# ML estimates

| formula | symmetry | case | theory | work function [eV] |
|---|---|---|---|---|
| orthorhombic Er₂PdSi₃ (111) | Fmmm | - | ML-r2SCAN+rVV10 | 4.04 |
| Co2In2Si3 | P4/nmm | (111) surface | ML-DFT (r2SCAN) | 4.42 |